Surrogate-model predictions

monoclinic HfO2, F-on-O substitution immediately neighbouring a single Si atom replacing O
functional: ML-HSE06
remark: shallow levels aren't counted
distance of the +5/+3 level below the conduction band: 3.24 eV